Approximate values from a learned model for known or invented materials:

## ordered In₀.₅Ga₀.₅O (I4mm)
ML-r2SCANh results
ε_inf: 5.79

## K₂Si₅Ag₃F₂₅ (P1̄)
ML-PBE0 results
ε_inf: 1.91

## In₆Ag₆Te₂SeS₉ (P6₃)
ML-HSE results
ε_inf: 6.49

## calcium wolframate (C2/c)
ML-r2SCAN and HSE06 results
ε_inf: 3.60

## CuAs₂O₆ (C2/m)
ML-r²SCAN results
ε_inf: 4.48

## Pb₂Zr₇O₁₆ (R3̄)
ML-HSE results
ε_inf: 4.71

## HgZn₂SbCl₃ (Amm2)
ML-r²SCAN results
clamped-ion permittivity ε_∞ computed with the r2SCAN functional: 4.98

## ordered NaTa₀.₁₂₅Nb₀.₈₇₅O₃ (R3)
ML-r²SCAN results
ε_inf: 4.55

## KPTeO₆ (P312)
ML-r²SCAN results
clamped-ion permittivity ε_∞ computed with the r2SCAN functional: 2.81

## Ba₂Cd(BO₃)₂ (R3̄m)
ML-HSE results
ε_inf: 3.23

## LiMn₂InTe₄ (I4̄2m)
ML-r2SCAN+rVV10 and PBEsol+U results
ε_inf: 7.28

## CsK2Si9B3P12 (P212121)
ML-HSE results
ε_inf: 6.49

## ErSeI (Pmmn)
ML-HSE results
ε_inf: 4.89

## digallium pentatelluride (Pnnm)
ML-r2SCANh results
ε_inf: 11.8

## Y₅AgSe₈ (I4̄)
ML-r²SCAN results
ε_inf: 8.6

## CaMgSi2O6 (C2/c)
ML-r2SCAN+U and HSE06 results
ε_inf: 2.78

## CuAuIn₂S₄ (Fmm2)
ML-HSE results
ε_inf: 6.53

## dibarium silicate (Fd3̄m)
ML-r²SCAN results
clamped-ion permittivity ε_∞ computed with the r2SCAN functional: 3.49

## ordered Mg₂.₂₅Cd₀.₇₅S₂O (C2/m)
ML-HSE results
ε_inf: 4.79

## SrSiAs₂ (I4̄2d)
ML-r2SCANh results
ε_inf: 9.1

## Rb₂MgCr₂PbF₁₁ (P3₂21)
ML-r2SCAN+U and HSE06 results
ε_inf: 2.33

## MoSb₂O₆ (P1̄)
ML-r²SCAN results
clamped-ion permittivity ε_∞ computed with the r2SCAN functional: 5.64

## CuBO₃ (Pmma)
ML-r²SCAN results
clamped-ion permittivity ε_∞ computed with the r2SCAN functional: 7.12

## Ca₂SiO₃(CN₂) (P6̄2m)
ML-PBE0 results
ε_inf: 2.87

## BaBiFeTiO₆ (Pmc2₁)
ML-PBEsol+U results
ε_inf: 6.43

## Sr8Mn7O22 (Cmce)
ML-r2SCAN+U and HSE06 results
ε_inf: 4.55

## BaZnSb₂O₅ (Pnma)
ML-r2SCAN and HSE06 results
ε_inf: 4.00

## MgMnTeSe (R3m)
ML-r2SCAN+rVV10 and HSE06 results
ε_inf: 5.18

## ordered Hf₀.₈₇₅Ti₀.₁₂₅O₂ (P1̄)
ML-HSE results
ε_inf: 4.47

## LTO Nd₂NiO₄
ML-HSE results
ε_inf: 4.55

## Ra₈Sr₃Pu₄ZnO₂₄ (P3m1)
ML-r²SCAN results
ε_inf: 4.51

## Sr₂MgFe₂NiF₁₄ (Cc)
ML-HSE results
ε_inf: 2.31